ML estimates for possibly hypothetical materials (not simulated directly).

According to ML-r²SCAN, Ag2ZnMg(100) surface in Pmm2 has a workfunction of 4.22 eV. According to ML-r²SCAN, the Ti_Si–Si_Ti double antisite in Ti2NbSi2 in P4/mbm (charge: 0) has a site-exchange energy for two neighboring atoms of 4.03 eV. According to ML-r2SCAN with HSE06 band edges, a Ga dopant on a Ge site in Ge(SeO3)2 in P21/c (at the defect's most favorable μ limit) (remark: further charges may be stable) has a defect formation energy with E_F halfway between the VBM and CBM of -0.09 eV. According to ML-r2SCAN+rVV10 with HSE06 band edges, CuAu(101) on LiCl(001) (rock salt structure) has a Schottky barrier Φ_n of 4.33 eV. At the ML-r²SCAN level, Ti5MoIn4 in P1 shows a ΔH_f of -0.21 eV atom⁻¹. According to ML-r²SCAN, the (10-11) surface of LaY5Sb in R-3 has a surface formation energy of 0.94 J/m². According to ML-r2SCAN+rVV10 with HSE06 band edges, a cubic Al(110)/monoclinic LaVO4(010) stack (remark: this method failed a lab check) has a Schottky barrier Φ_n of 0.53 eV. According to ML-r2SCAN+rVV10, a-GeAsTeSe (atomic ratio Ge:As:Te:Se = 15:18:56:11) (remark: a learned potential made the glass) has a ρ of 5.21 g/cm³. According to ML-r2SCAN+rVV10, Cs2(SH)Cl in P4/nmm has a ΔH_f of -1.48 eV atom⁻¹. At the ML-r2SCAN+rVV10 level, orthorhombic MgGeN2(100) on a hexagonal MoTe2(0001) substrate (remark: this method failed a lab check) shows a work per unit area to separate the interface into two free surfaces of 0.44 J/m². According to ML-r2SCAN+rVV10, a Pt(001)/LaGaO3(010) stack (remark: this method failed a lab check) has a reversible work per unit area to separate the interface into two free surfaces of 2.11 J/m². At the ML-r²SCAN level, Li2Ba3Zr(PO4)4 in P3 shows a bulk modulus of 60 GPa. According to ML-HSE06, YNbO4 in Pc has an estimated E_g of 4.95 eV. At the ML-r2SCAN+rVV10 level, Li2BaTiSe4(101) surface in I-42m (from the bulk band edges) shows an ionisation energy of 4.84 eV. At the ML-r²SCAN level, La2CZr in P31 shows an electrical resistivity at 300 K of 147 uOhm cm. At the ML-r²SCAN level, MgPdMo2O8(10-10) surface in P63/mmc shows an ionisation energy of 7.15 eV. At the ML-r²SCAN level, KPbIn9Hf3(BO3)14 in R3 shows a bulk modulus of 142 GPa. According to ML-r²SCAN, LaYCo2Ge4 in Amm2 has a bulk modulus of 104 GPa. According to ML-r²SCAN, lithium metaborate (LiBO2) in Pna21 (calculated at 300 K) has a k_L (no isotope scattering) of 39 W m⁻¹ K⁻¹. According to ML-r2SCAN+rVV10, the Se_Ga–Ga_Se double antisite in gallium(III) selenide (Ga2Se3) in Imm2 (charge: 0) has a site-exchange energy for two neighboring atoms of 3.00 eV. At the ML-r²SCAN level, Ba3MgBi2O9 in P63/mmc shows a bulk modulus of 100 GPa. At the ML-r²SCAN level, BaLuAuSe2Te in Cmcm shows a m_e* of 0.74 m_0. At the ML-r2SCAN+rVV10 level, 1L-ZrNCl contacted by AuIn2(111) shows a work of adhesion W_adh for rigid separation of 0.29 J/m². At the ML-r²SCAN level, a-MgZrBTe (atomic ratio Mg:Zr:B:Te = 44:22:13:21) (remark: a learned potential made the glass) shows a ΔE_f of -0.32 eV atom⁻¹.